Estimated by a model fitted to DFT

ML-r2SCAN+rVV10 run on film of Cmcm YGe(111) on Pmn21 Cu2ZnSiS4(010) (remark: this method failed a lab check: work of separation) finished: work of separation = 0.88 J/m²
ML-r2SCAN+rVV10 run on film of Fd-3m Bi2Ru2O7(100) on I41/a CaZnF4(001) (remark: this method failed a lab check: work of separation) finished: work of separation = 0.76 J/m²
ML-r2SCAN+rVV10 run on film of Pnma Ni3B(010) on Im-3m Na(100) finished: work of separation = 1.73 J/m²
ML-r2SCAN+rVV10 run on film of Im-3m Cr(100) on Fm-3m KCl(100) (remark: this method failed a lab check: work of separation) finished: work of separation = 0.33 J/m²